# Machine-learning estimates for real and hypothetical materials

* TaN (11-20) (P-62m)/SrSe (100): ML-r2SCAN+rVV10 (remark: this method failed a lab check) interfacial work of separation 0.59 J/m²
* AlP (110)/bcc W (110): ML-r2SCAN+rVV10 (remark: this method failed a lab check) interfacial work of separation 3.11 J/m²
* LaCuO2 (01-12)/Ni2B (101): ML-r2SCAN+rVV10 (remark: this method failed a lab check) interfacial work of separation 1.83 J/m²
* ScNbO4 (11-1)/MgMoO4 (110): ML-r2SCAN+rVV10 (remark: this method failed a lab check) interfacial work of separation 0.96 J/m²
* RbAu (110)/Bi2Ti4O11 (100): ML-r2SCAN+rVV10 (remark: this method failed a lab check) interfacial work of separation 0.65 J/m²
* P63mc GaN(11-20) on I4/m Ta4N5(100): ML-r2SCAN+rVV10 (remark: this method failed a lab check) interfacial work of separation 2.37 J/m²
* LaNi2 (111)/MoSe2 (0001): ML-r2SCAN+rVV10 (remark: this method failed a lab check) interfacial work of separation 1.20 J/m²
* ZrN (100)/CuInO2 (01-12): ML-r2SCAN+rVV10 (remark: this method failed a lab check) interfacial work of separation 1.85 J/m²
* Pm-3m LaSn3(100) on P-3m1 SrMg2Sb2(0001): ML-r2SCAN+rVV10 (remark: this method failed a lab check) interfacial work of separation 0.94 J/m²
* MoSe2 (0001)/Pd3P2S8 (0001): ML-r2SCAN+rVV10 (remark: this method failed a lab check) interfacial work of separation 0.17 J/m²
* NbB2 (0001)/SiC (111)A (F-43m), lattice match 3: ML-r2SCAN+rVV10 (remark: this method failed a lab check) interfacial work of separation 5.42 J/m²
* Fe (110)/MnSb (10-10), lattice match 2: ML-r2SCAN+rVV10 (remark: this method failed a lab check) interfacial work of separation 2.48 J/m²
* WC (10-11)/Lu2SiO5 (11-1): ML-r2SCAN+rVV10 (remark: this method failed a lab check) interfacial work of separation 1.82 J/m²
* Al (111)/RuAs2 (010): ML-r2SCAN+rVV10 (remark: this method failed a lab check) interfacial work of separation 1.77 J/m²
* BaMg2P2 (0001)/Cu (111), lattice match 3: ML-r2SCAN+rVV10 (remark: this method failed a lab check) interfacial work of separation 1.67 J/m²
* Ti (0001)/Ca2Al2O5 (010): ML-r2SCAN+rVV10 (remark: this method failed a lab check) interfacial work of separation 2.59 J/m²